Estimates, from a fitted model

ML-estimated bulk modulus [GPa]
Sb₂Ge₀.₁₅Se₁.₈₅O | 33
La₂Sn₂Ge₇ | 69
RbNa2 | 4.6
PrGePd | 100
LaGaSi₂Mo₂ | 130
Co₃Te₆As₇ | 70
Zn0.87Fe0.13O | 140
Sb₀.₉₅Ru₀.₀₅O₂ | 90
BiH₃ [No. 225] | 15
AgTbCoTe₃ | 45
Cs₃YV₂O₈ | 44
NdAu₃B | 120
Er₂Ti₅O₁₃ | 170
EuPt₃S | 130
Hf₂Co | 110
Ga2O7Sm2Sr | 160
Yb2Co12Cu7 | 140
Be₀.₂Zn₀.₈S | 80
Cd0.6Zn0.4 | 51
Ni2Mo3C0.26N0.74 | 340
P₅N₆ | 80
Ca₃Nb₃V | 59
ZrF₀.₀₂Br₃.₀₈ [No. 193] | 16
Ir₄P₅ | 240
Rh₄C₅ | 230
SrHO₂ | 39
La₂Te₃P₈ | 50
Cu0.03SbAs0.97 | 48
GeAsS | 24
Ti2C0.99Si0.01S | 190
Zn₀.₉Cu₀.₁Se | 61
La2S2O7 | 90